README: all listed values are machine-learned estimates of what the stated method would give and should not be cited as calculations or measurements. Some random noise has been added.

When Sc on Hf's site next to interstitial Hf in HfZrO4 (Pc, an ordered alloy) is treated with surrogate HSE06, the complex binding energy for neutral defects (positive = bound) is 4.9 eV.
Applied to oxygen incorporated on the antimony sublattice neighboring magnesium incorporated on the gallium sublattice (O_Sb–Mg_Ga) in zinc blende gallium antimonide, surrogate HSE06 gives the binding energy (positive if they attract) (between neutral defects) as 2.4 eV.
System: P_O-Cl_i in θ-alumina (C2/m); functional: surrogate HSE06; pairing energy (neutral pair from neutral constituents, energy cost of separating the pair): 1.76 eV.
Applied to substitutional Si on the Se site as a nearest neighbour of Ag occupying one Mo site in single-layer molybdenum diselenide (remark: all defects neutral), surrogate HSE06 gives the defect-pair binding energy as about 1.1 eV.
Applied to the vacancy-Ga pair (Va_O–Ga_Hf) in hafnon (hafnium silicate), surrogate HSE06 gives the Eb (neutral pair from neutral constituents, positive = bound) as about 4.5 eV.
Applied to a Si–Sb defect pair (Si_La–Sb_O) in A-La2O3, surrogate HSE06 gives the binding energy (positive if they attract) (between neutral defects) as 3.6 eV.
For a H–vacancy defect pair (H$_{F}$–Vac$_{Ca}$) in cubic CaF$_2$, the surrogate HSE06 binding energy E$_b$ for neutral defects (energy released on pairing) is about 3.8 eV.
What does surrogate HSE06 give for the binding energy (neutral pair from neutral constituents, energy released on pairing) of a Ti–Se defect pair (Ti_Ga–Se_O) in beta-gallia? -1.0 eV.
This section concerns the Bi_C-Ruᵢ associate in C (Fd3̄m, #227), whose pairing energy (neutral defects, positive if bound) in surrogate HSE06 is 0.50 eV.
The surrogate HSE06 data give the pairing energy (energy cost of separating the pair) for neutral defects for a defect pair of a Cl atom occupying a N lattice site and a B interstitial defect in gallium nitride (GaN) as about 0.01 eV.
For a nearest-neighbor Vac_{O}–W_{i} pair in α-quartz germanium(IV) oxide (P3_121, trigonal), the binding energy for neutral defects (> 0 is attractive) at the surrogate HSE06 level of theory is 1.99 eV.
Within the surrogate HSE06 approximation, the binding energy (positive if they attract) (between neutral defects) for a Sn substitutional on Al paired with a vanadium substitutional on La in rhombohedral LaAlO3 (R-3c, #167) takes the value about 0.7 eV.
Note on In incorporated on the Si sublattice adjacent to Ga incorporated on the Si sublattice in sinoite (Si₂N₂O): binding energy (positive if they attract) (between neutral defects) with surrogate HSE06 is 0.68 eV.
